Estimates, from a fitted model

For each compound: ML-estimated band gap [electron volts]; ML-estimated Debye temperature [K]; ML-estimated melting temperature [K]; ML-estimated volume per atom [Å³]
LiCsAsF₇ | 7.14, 202, 569, 15.9
Ga₂BaO₄ | 4.99, 356, 1849, 15.5
AgGa₀.₇₅Er₀.₂₅O₂ | 2.60, 333, 1549, 13.2
Cr₂N₃ | 0.51, 802, 1780, 8.8
Li₆Ge₂S₇ | 3.38, 351, 1119, 19.5
Sr₀.₉₇Ca₀.₀₃O | 5.71, 428, 2610, 17.0
V₄Fe₃Na₄O₁₅ | 1.35, 470, 1347, 12.3
Li₂Cu₃B₁₆O₂₈ | 3.47, 647, 1188, 9.3
Al0.9Ga0.1N | 5.67, 893, 2468, 10.6
CuAl₀.₅₂Ga₀.₄₈Te₂ | 1.58, 230, 1159, 27
Bi₀.₆₄Sb₁.₃₆Te₂S | 0.33, 181, 891, 30
Cs2Zn3Se4 | 3.19, 183, 1295, 29
CsHg0.1Ba0.9AsS4 | 2.76, 168, 1000, 30
LaMg2Bi2 | 0.22, 217, 1335, 31
In2Te2.92S0.08 | 1.04, 155, 952, 35
RbPrS1.92Te0.08 | 3.26, 249, 1738, 30